Surrogate-model predictions

| crystal | symmetry | system | theory | result |
|---|---|---|---|---|
| low quartz (SiO2) | - | As atom occupying an O site next to a Sr_Si substitution | surrogate HSE06 | stabilization energy of the pair in As_O(+2) + Sr_Si(+1) → As_O–Sr_Si(+3) 6.67 eV |
| HfZrO4 | Pc | Zn_Zr-K_i pair, an ordered alloy | ML-estimated HSE06 | pair binding energy for a Fermi level at the host's own trapped hole's level 0.6 eV |
| HfO2 | Pca21 | Y replacing a Hf atom beside P at an O site | ML-estimated HSE06 | fixed-charge binding energy for P_O(+7) + Y_Hf(-1) → P_O–Y_Hf(+6) 1.49 eV |
| h-BN | - | I on the N sublattice adjacent to Ti substituting for B | ML-predicted HSE06 | charge-conserving binding energy for I_N(0) + Ti_B(0) → I_N–Ti_B(0) 1.84 eV |
| β-Ga2O3 | C2/m | complex of a beryllium atom occupying a gallium site and an extra, interstitial iron atom | surrogate HSE06 | energy lowering upon pairing, Be_Ga(0) + Fe_i(+2) → Be_Ga–Fe_i(+2) 0.94 eV |
| tungstenite (WS2) | P63/mmc | nearest-neighbour pair of the S monovacancy and substitutional Se on the S site | ML-HSE06 | binding energy for E_F pinned at the valence band's top 0.02 eV |
| silicon | - | C_i interstitial beside a Sc atom occupying a Si site | surrogate HSE06 | binding energy of the neutral pair 1.52 eV |
| wurtzite AlN | - | Ge_Al-Na_i complex | ML-HSE06 | energy lowering upon pairing, Ge_Al(-1) + Na_i(+1) + e⁻ → Ge_Al–Na_i(-1) 1.3 eV |
| monoclinic ZrO2 | P21/c | nearest-neighbor pair of a Ni atom at an interstitial site and F replacing an O atom | estimated HSE06 | binding energy (positive if they attract) (F_O(0) + Ni_i(-1) → F_O–Ni_i(-1)) 0.65 eV |
| InGaZnO4 | P2/m | Al_Zn-Y_In pair, an ordered alloy | ML-predicted HSE06 | binding energy for all-neutral constituents 0.05 eV |
| wurtzite GaN | - | N interstitial and Lu substituting for Ga on neighbouring sites | ML-estimated HSE06 | Fermi-level-dependent binding energy at mid-gap 0.08 eV |
| 2H-MoS2 | P63/mmc | La in place of one Mo atom next to substitutional Mg on the Mo sublattice | ML-HSE06 | stabilization energy of the pair in La_Mo(-1) + Mg_Mo(0) → La_Mo–Mg_Mo(-1) 1.21 eV |